Surrogate-model predictions

According to ML-r2SCAN+rVV10, LaMg(111) covered by Ti₂O(101̄0) has a work of separation of 2.8 J/m².

According to ML-r2SCAN+rVV10, AgScSe₂(101̄0) covered by BaF₂(111) has a work of separation of 0.9 J/m².

At the ML-r2SCAN+rVV10 level, GeS(001) covered by Nb₃Te₄(101̄0) (remark: this method failed a lab check: work of separation) shows a work of separation of 0.9 J/m².

At the ML-r2SCAN+rVV10 level, P42/mnm TaO2(100) on Fm-3m Cs2PbCl6(111) (remark: this method failed a lab check: work of separation) shows a work of separation of 0.3 J/m².

According to ML-r2SCAN+rVV10, Rh(111) deposited on C54-structured TiSi₂(001) (remark: this method has passed no lab check, and failed one on pairs that react) has a work of separation of 5 J/m².

At the ML-r2SCAN+rVV10 level, SnF₄(001) covered by cubic CdS(110) shows a work of separation of 0.2 J/m².

According to ML-r2SCAN+rVV10, Ti(101̄0) covered by HoTl(100) has a work of separation of 3.2 J/m².

At the ML-r2SCAN+rVV10 level, KI(100) covered by Cu(100) (remark: this method failed a lab check: work of separation) shows a work of separation of 0.5 J/m².